- Rh4SnBi [Pmn21], (120) surface: ML-RPBE E_ads(O) from RPBE 0.9 eV
- LaMoSb2(101) surface [#129]: ML-RPBE E_ads(N) from RPBE -0.7 eV
- Cs2Ta5N8(102) surface [#10]: an ML model of the study of adsorption in HSE06 (starting from r2SCAN's structures) oxygen adsorption energy calculated with the HSE06 hybrid functional -1.1 eV
- Hf4SnC5(120) surface [#87]: ML-r2SCAN r²SCAN ΔE_ads(H) -0.7 eV
- In2SiSe3(010) surface [#9]: ML-r2SCAN r²SCAN ΔE_ads(F) -0.5 eV
- Ru4Ir3(0001) surface [#166]: an ML model of the study of adsorption in HSE06 (starting from r2SCAN's structures) hydrogen adsorption energy calculated with the HSE06 hybrid functional -0.6 eV
- Ca2O [Pbcn], (121) surface: ML-RPBE E_ads(N) from RPBE -1.2 eV
- Ca6ZrO8(100) surface [#225]: an ML model of the study of adsorption in HSE06 (starting from r2SCAN's structures) fluorine adsorption energy calculated with the HSE06 hybrid functional 0.4 eV
- AlHfN2(110) surface [#123]: an ML model of the study of adsorption in HSE06+D4 (starting from r2SCAN+rVV10's structures) E_ads of CO (HSE06+D4) -1.3 eV
- LiMg2CoMn2O8(001) surface [#4]: an ML model of the study of adsorption in HSE06 (starting from r2SCAN's structures) CO adsorption energy (HSE06) -0.9 eV
- Zr9Ti15Fe12N11(011) surface [#10]: an ML model of the study of adsorption in HSE06 (starting from r2SCAN's structures) CO adsorption energy (HSE06) -2.9 eV
- Cu2MgPtO4(010) surface [#65]: an ML model of the study of adsorption in HSE06+D4 (starting from r2SCAN's structures) E_ads of NH3 (HSE06+D4) -1.4 eV
- SrHf3N4 [P63/mmc], (30-31) surface: ML-r2SCAN r²SCAN ΔE_ads(H) -1.0 eV
- CsRb2VSe3S(10-10) surface [#190]: ML-r2SCAN r2SCAN Ead(CH3) 1.0 eV
- barium germanate (BaGeO3) [#63], (130) slab: ML-RPBE E_ads(C) from RPBE 4.6 eV
- Ta4CoCu [P4/mcc], (110) surface: an ML model of the study of adsorption in HSE06 (starting from r2SCAN's structures) hydrogen adsorption energy calculated with the HSE06 hybrid functional -1.1 eV